Surrogate-model predictions

When W_Ca-Na_Ca in alpha-CaF₂ is calculated with surrogate HSE06, the binding energy (energy released on pairing) for (Na_Ca–W_Ca)× from Na_Ca′ + W_Ca• is 0.48 eV.

We ran estimated HSE06 on Na on Zn's site next to Ta on Zn's site in wurtzite ZnO in P63mc and found that its binding energy (energy released on pairing) for Fermi level at the conduction band minimum is 0.71 eV.

We ran surrogate HSE06 on Niᵢ-V_Si in diamond cubic Si in Fd3̄m and found that its binding energy (energy released on pairing) for (V_Si–Niᵢ)′′ from V_Si′′ + Niᵢ× is 1.5 eV.

When Niᵢ-Cl_O in corundum (Al₂O₃) is calculated with surrogate HSE06, the binding energy (energy released on pairing) for neutral defects is 1.39 eV.

When Se_Si-P_Ge in zinc-blende SiGe (modeled as an ordered alloy) is calculated with surrogate HSE06, the binding energy (energy released on pairing) for Fermi level at the conduction band minimum is 0.91 eV.

When Fᵢ-S_N in alpha-GaN is calculated with ML-HSE06, the binding energy (energy released on pairing) for Fermi level at the valence band maximum is -0.28 eV.

When Sb_Si-B_Si in HfSiO₄ in I4₁/amd is calculated with ML-estimated HSE06, the binding energy (energy released on pairing) for neutral defects is 4.81 eV.

We ran surrogate HSE06 on Si_As-Fe_Ga in CuAu-type GaInAs₂ (modeled as an ordered alloy) and found that its binding energy (energy released on pairing) for (Fe_Ga–Si_As)′ from Fe_Ga× + Si_As′ is 0.1 eV.

When Mnᵢ-S_O in monoclinic ZrO₂ is calculated with ML-predicted HSE06, the binding energy (energy released on pairing) for (S_O–Mnᵢ)′ from S_O× + Mnᵢ′ is 0.33 eV.

We ran ML-HSE06 on Zr on Si's site next to interstitial Li in beta-Si3N4 in P63/m and found that its binding energy (energy released on pairing) for (Zr_Si–Liᵢ)× from Zr_Si′ + Liᵢ• is 1.11 eV.

We ran surrogate HSE06 on Bi on Ge's site next to interstitial Co in diamond-cubic Ge in Fd-3m and found that its binding energy (energy released on pairing) for Fermi level at the valence band maximum is -0.34 eV.

When Re on Zn's site next to W on Zn's site in ZnTe in F-43m is calculated with ML-estimated HSE06, the binding energy (energy released on pairing) for (Re_Zn–W_Zn)••• from Re_Zn• + W_Zn•• is -0.48 eV.

When Be_Zn-Ba_In in ZnGaInO₄ in P2/m (modeled as an ordered alloy) is calculated with ML-HSE06, the binding energy (energy released on pairing) for (Ba_In–Be_Zn)•• from Ba_In• + Be_Zn• is 0.46 eV.

We ran surrogate HSE06 on Naᵢ-N_O in hexagonal La₂O₃ and found that its binding energy (energy released on pairing) for (N_O–Naᵢ)•••••• from N_O••••• + Naᵢ• is -0.2 eV.

We ran ML-predicted HSE06 on Oᵢ-Zr_Al in wurtzite AlN in P6₃mc and found that its binding energy (energy released on pairing) for neutral defects is 2.38 eV.

We ran surrogate HSE06 on Naᵢ-Fᵢ in rutile GeO₂ and found that its binding energy (energy released on pairing) for (Fᵢ–Naᵢ)× from Fᵢ′ + Naᵢ• is 0.82 eV.